Surrogate-model predictions

At the ML-HSE06 level, Li substituting for Ga with a single Ag atom replacing Ga as its nearest neighbour in wurtzite GaN shows a pair binding energy at total charge -4 of -1.78 eV.
At the ML-predicted HSE06 level, a complex of As substituting for Si and K in place of one Si atom in quartz (SiO2) (space group P3221) shows a reaction energy gain for As_Si(+1) + K_Si(-1) → As_Si–K_Si(0) of 2.02 eV.
At the ML-predicted HSE06 level, the V_O-Na_i complex in rutile TiO2 (remark: shallow levels aren't counted) shows a ε(+3/+1) − E_V of 3.03 eV.
According to ML-estimated HSE06, the In_Al-Mg_Al complex in θ-Al2O3 (remark: shallow levels aren't counted) has a ε(0/-1) measured down from the conduction band edge of 5.87 eV.
At the ML-predicted HSE06 level, a vacancy on the Be sublattice as a nearest neighbour of the Ta-on-Be substitution in wurtzite BeO (space group P63mc) (remark: shallow levels aren't counted) shows a +1/0 thermodynamic level (from VBM) of 4.3 eV.
According to ML-r2SCAN, Nb_int in charge state +2 in YOF (space group R-3m) (rhombohedral) has a migration barrier of 1.95 eV.
At the estimated HSE06 level, the first-neighbour pair formed by C at a site normally held by N and Ni at an interstitial site in BN (space group F-43m) (remark: shallow levels aren't counted) shows a transition level for 0/-1 relative to the VBM of 4.34 eV.
According to ML-predicted HSE06, Cl on O's site next to Na on In's site in bixbyite In2O3 has a fixed-charge binding energy (q = -1) of 1.37 eV.
At the estimated HSE06 level, the first-neighbour pair formed by substitutional Si on the In site and a single K atom replacing In in zinc-blende InP (space group F-43m) (remark: shallow levels aren't counted) shows a transition level below conduction band (+1/0) of 1.08 eV.
According to ML-predicted HSE06, a complex of silver on the tungsten site and an O_S substitution in 2H-WS2 has a binding energy (positive if they attract) (Ag_W(-3) + O_S(0) → Ag_W–O_S(-3)) of 0.42 eV.
At the ML-predicted HSE06 level, Te at a site normally held by Si next to an extra Cu atom between lattice sites in silicon shows a binding energy with pair and constituents neutral of 0.61 eV.
According to surrogate HSE06, the nearest-neighbour configuration of one Cl atom in place of a host O atom and one Be atom in place of a host Zn atom in wurtzite ZnO has a charge-conserving binding energy for Be_Zn(0) + Cl_O(+1) → Be_Zn–Cl_O(+1) of 0.41 eV.